Machine-learning estimates, not calculations

- RbN₃ (001)/PbF₄ (001) stack: ML-predicted r²SCAN+rVV10 W_sep 0.88 J/m²
- CaTi₂O₄ (001)/InPS₄ (100) stack: ML-predicted r²SCAN+rVV10 (remark: this method failed a lab check: work of separation) W_sep 1.86 J/m²